{"compound": "Sn2SeO", "space_group": "P2_13", "method": "ML-r2SCAN+rVV10", "remark": "without LO-TO splitting", "highest zone-center phonon frequency [cm⁻¹]": 465}
{"compound": "Mo6InSe4S4", "space_group": "P1", "method": "ML-r²SCAN", "remark": "without LO-TO splitting", "highest zone-center phonon frequency [cm⁻¹]": 395}